Machine-learning estimates, not calculations

formula; theory; remark; work of separation [J/m²]
tetragonal pentatungsten trisilicide (110)/C15 YNi2 (100) stack; surrogate r2SCAN+rVV10; -; 3.67
tetragonal Cr5B3 (112)/β-WP2 (010) stack; surrogate r2SCAN+rVV10; -; 3.66
cubic SrHg (100)/fcc platinum (111) stack; surrogate r2SCAN+rVV10; -; 3.27
hexagonal Pt2B (0001)/hexagonal magnesium diboride (10-11) stack; surrogate r2SCAN+rVV10; -; 3.29
Cmcm ScGe(001) on C2/m CuAl(10-1); surrogate r2SCAN+rVV10; -; 2.36
Co(0001) on MgF2(101) (rutile structure); surrogate r2SCAN+rVV10; this method failed a lab check: a work of adhesion's change between two substrates; 0.56
hexagonal nickel antimonide (10-10)/tetragonal molybdenum dioxide (101) stack; surrogate r2SCAN+rVV10; -; 1.3
cubic cesium hexachloroplatinate (110)/tetragonal AlInAs2 (100) [zincblende (110)] stack; surrogate r2SCAN+rVV10; -; 0.32
P-3m1 Ta2C(0001) on Pm-3m HfRu(110); surrogate r2SCAN+rVV10; -; 4.85
P3121 BaZnO2(01-12) on F-43m InP(100); surrogate r2SCAN+rVV10; -; 1.34
Pm-3m TaIr3(111) on Pnma Pd3B(010); surrogate r2SCAN+rVV10; -; 3.97
fcc aluminum (100)/cubic SrTl (110) stack; surrogate r2SCAN+rVV10; -; 1.53
bcc vanadium (100)/wurtz-stannite copper zinc silicon sulfide (010) stack; surrogate r2SCAN+rVV10; this method failed a lab check: work of separation; 2.32
orthorhombic yttrium monosilicide (001)/monoclinic magnesium molybdate (110) stack; surrogate r2SCAN+rVV10; this method failed a lab check: work of separation; 0.91
bcc molybdenum (110)/trigonal lanthanum oxyselenide (0001) stack; surrogate r2SCAN+rVV10; this method failed a lab check: work of separation; 1.52
Fddd TiGe2(001) on P-3m1 HfS2(0001); surrogate r2SCAN+rVV10; this method failed a lab check: work of separation; 0.62
orthorhombic copper antimony disulfide (001)/monoclinic Ba2ZnO3 (001) stack; surrogate r2SCAN+rVV10; -; 0.83
fcc aluminum (100)/tantalum nitride (10-11) [P-6m2] stack; surrogate r2SCAN+rVV10; -; 3.58
Pm-3n V3Sb(110) on Pm-3m SrMg(110); surrogate r2SCAN+rVV10; -; 2.17
CuZn (110) in contact with Si-terminated lanthanum oxyorthosilicate (010); surrogate r2SCAN+rVV10; this method failed a lab check: a work of adhesion's change between two substrates; 0.75
Pmc21 InGaN2(100) [wurtzite (11-20)] on Im-3 IrP3(100); surrogate r2SCAN+rVV10; -; 2.03
rutile iridium oxide (101)/titanium disilicide (001) [Cmcm] stack; surrogate r2SCAN+rVV10; -; 4.11
monoclinic titanium monoxide (001)/ε-GaSe (0001) stack; surrogate r2SCAN+rVV10; this method failed a lab check: work of separation; 0.77
orthorhombic Pt3Ge2 (100)/rhombohedral nickel carbide (11-23) stack; surrogate r2SCAN+rVV10; -; 3.33
monoclinic niobium diantimonide (10-1)/hexagonal La10Si8O3 (10-10) stack; surrogate r2SCAN+rVV10; -; 1.72
CsCl-type NdZn (100)/antifluorite beryllium carbide (111) stack; surrogate r2SCAN+rVV10; this method failed a lab check: work of separation; 1.44
Fm-3m NbN(100) on P42/mnm NiF2(100); surrogate r2SCAN+rVV10; this method failed a lab check: work of separation; 1.25
sodium (110) in contact with N-terminated ditantalum nitride (11−21); surrogate r2SCAN+rVV10; this method has passed no lab check, and failed one on pairs that react; 0.96
Fe(110) on CoSi2(111) (fluorite structure); surrogate r2SCAN+rVV10; this method has passed no lab check, and failed one on pairs that react; 3.84
γ-Sr2GeSe4 (010)/half-Heusler niobium iron antimonide (110) stack; surrogate r2SCAN+rVV10; -; 1.38
hexagonal SrP (10-10)/orthorhombic Sr2SnS4 (010) stack; surrogate r2SCAN+rVV10; -; 0.98
β-PbF2 (110)/tetragonal Cs2HgO2 (001) stack; surrogate r2SCAN+rVV10; -; 0.24